Machine-learning estimates, not calculations

At the ML-estimated HSE06 level, S occupying one N site immediately neighbouring Na occupying one Ga site in alpha-GaN (remark: shallow levels aren't counted) shows a 0/-1 level relative to the VBM of 0.76 eV.
According to ML-HSE06, phosphorus at a carbon site paired with a Cu_i interstitial in 4H-SiC has a stabilization energy of the pair in P_C(+1) + Cu_i(-1) → P_C–Cu_i(0) of 0.77 eV.
According to estimated HSE06, La on the Hf sublattice adjacent to an extra N atom between lattice sites in baddeleyite-type HfO2 (remark: shallow levels aren't counted) has a (-2/-4) level measured from the valence band maximum of 3.92 eV.
At the ML-predicted HSE06 level, Ti on Ga's site next to interstitial N in β-Ga2O3 shows a binding energy in the neutral charge state of 1.75 eV.
According to surrogate HSE06, C at a site normally held by O directly beside the W_Zr substitutional defect in monoclinic ZrO2 has a stabilization energy of the pair in C_O(-2) + W_Zr(0) → C_O–W_Zr(-2) of 0.54 eV.
According to ML-estimated HSE06, the Au-on-C substitution next to B on the C sublattice in cubic diamond (C) has a complex binding energy, Au_C(-1) + B_C(-1) → Au_C–B_C(-2) of -0.14 eV.
According to ML-estimated r2SCAN, vacancy-mediated C_O (V_O partner), q = -2 in ZrSiO4 in I41/amd (zircon-type) has a diffusion barrier of 3.93 eV.
According to ML-estimated r2SCAN, K on In moving with a neighbouring V_In carrying total charge -5 in In2O3 in Ia-3 (bixbyite) has an activation energy for migration of 2.26 eV.
According to estimated HSE06, Se on Si's site next to interstitial Cu in silicon has a binding energy of the 0 complex of 0.78 eV.
According to ML-predicted HSE06, an interstitial Cl atom next to the C interstitial in α-Al2O3 has a binding energy (positive if they attract) (between neutral defects) of 1.73 eV.
According to surrogate HSE06, the Sn_Ge-Zn_Ge complex in diamond-cubic Ge (remark: shallow levels aren't counted) has a (-1/-2) level measured from the valence band maximum of 0.18 eV.
At the ML-HSE06 level, a complex of Cu in place of one Zr atom and a N_O substitution in HfZrO4 in Pc (an ordered alloy) shows a complex binding energy, Cu_Zr(-1) + N_O(+2) → Cu_Zr–N_O(+1) of 2.77 eV.
At the ML-r2SCAN level, C in interstitial configuration, q = +4 in AlN (wurtzite) shows a long-range migration barrier of 2 eV.
According to ML-HSE06, the Ge_Si-Cu_i complex in α-quartz SiO2 in P3221 has a pair binding energy for a Fermi level at mid-gap of 0.1 eV.
At the ML-estimated HSE06 level, an extra Fe atom between lattice sites paired with Na substituting for B at nearest-neighbour distance in bulk hexagonal BN shows a binding energy (positive if they attract) (Na_B(0) + Fe_i(+1) → Na_B–Fe_i(+1)) of 3.22 eV.
According to ML-HSE06, Be occupying one Ge site paired with a vacancy left by a missing Ge atom at nearest-neighbour distance in quartz-type GeO2 (remark: shallow levels aren't counted) has a transition level above valence band (-2/-4) of 4.75 eV.